Estimates for ideal, clean interfaces

Compound	Theory	Remark	Work of separation [J/m²]
VIr3 (100) on Au (111)	ML-predicted r²SCAN+rVV10	-	4.05
Zr5Si3 (10-10) on Si (100)	ML-predicted r²SCAN+rVV10	this method failed a lab check: work of separation	3.38
LaPt2 (111) on LaTe (100)	ML-predicted r²SCAN+rVV10	-	1.73
Fm-3m Ni(110) on P21/m TaS3(10-2)	ML-predicted r²SCAN+rVV10	-	2.19